# Values estimated by a neural network for possibly hypothetical materials (not calculations)

ML-HSE06 run on Ag5AuF4 (space group Cm) finished: ion-clamped dielectric constant = 5.02
ML-r2SCAN run on nickel, dilute limit of Al doping finished: enthalpy of solution from the pure element = -1.50 eV
ML-r2SCAN+rVV10 run on C24H16Cd2N18 (space group P-1, No. 2) finished: formation energy from the elements = 0.14 eV atom⁻¹
ML-r2SCAN run on KCu2InF8 (space group I422) finished: mh* = 27.6 m0
ML-HSE06 run on magnesium oxide(112) surface (space group P42/mmc, No. 131), from the bulk band edges finished: IP = 5.90 eV
ML-r2SCAN run on beta-tungsten, dilute limit of O doping finished: enthalpy of solution from the pure element = 0.62 eV
ML-r2SCAN run on CaB2C4 (space group P-6, No. 174) finished: formation energy from the elements = -0.27 eV atom⁻¹
ML-r2SCAN run on LaSc2Ru intermetallic (space group P4/mmm, No. 123), Sc–La antisite pair, charge: 0 finished: defect formation energy E_form of a closely spaced antisite pair = 0.47 eV